Learned estimates of DFT results for known or invented materials (not calculations)

| Compound | Symmetry | Theory | Result |
|---|---|---|---|
| YPO2S2 | #160 | ML-HSE06 | ion-clamped dielectric constant 3.78 |
| Na2MgSi5O12 pyroxene | - | ML-r²SCAN | ion-clamped dielectric constant 2.60 |
| Ca(SCN)2 | #15 | ML-r²SCAN | ion-clamped dielectric constant (r²SCAN) 3.58 |
| NaMnBO3 | #173 | ML-HSE06 | ion-clamped dielectric constant 2.69 |
| Ba2BeV2O8 | #14 | ML-HSE06 | ion-clamped dielectric constant 3.26 |
| AgAlP2S6 | #43 | ML-r2SCAN and r2SCAN+rVV10 | ion-clamped dielectric constant 5.37 |
| NaTlCl4 | #70 | ML-r²SCAN | ion-clamped dielectric constant (r²SCAN) 3.07 |
| Sr2ZnTcO5 | #139 | ML-HSE06 | ion-clamped dielectric constant 4.61 |
| Ag2OF | #14 | ML-HSE06 | ion-clamped dielectric constant 7.43 |
| CoSnNb2O8 | P-421m | ML-HSE06, on the structure from r2SCAN+U | ion-clamped dielectric constant 5.00 |
| Zn9Te3Se7O15 | #36 | ML-r²SCAN | ion-clamped dielectric constant (r²SCAN) 4.69 |
| Ca3Al2V2Ga2O14 | P21/c | ML-r²SCAN | ion-clamped dielectric constant (r²SCAN) 3.39 |